| crystal | symmetry | method | result |
|---|---|---|---|
| MoLuO4Cl | #5 | ML-r2SCAN | hole Fröhlich coupling constant 5 |
| Ga4Pt5Zr | #123 | ML-r2SCAN | maximum plasma energy ħω_p 6.4 eV |
| Mg3SrAu4 | Im-3m | ML-r2SCAN | solar absorptance of an opaque sample 20 % |
| PuTi2Ba3O9 | #164 | ML-r2SCAN | CB1–CB2 separation within the CBM spin channel 0.0 eV |
| Bi3LaK6Br2O8 | #38 | ML-r2SCAN and r2SCAN+rVV10 | ionic dielectric constant ε_ion 7 |
| Zn5LaCa4 | #123 | ML-r2SCAN | estimated band gap in the presence of spin-orbit coupling 0.0 eV |
| Si2N2O (110) (Cmc21) deposited on InP (110) (F-43m) | - | ML-r2SCAN+rVV10 | dipole-induced potential shift at the interface 0.6 eV |
| TaZr3Y3N8 | #166 | ML-r2SCAN | reflectance at the dip 3 % |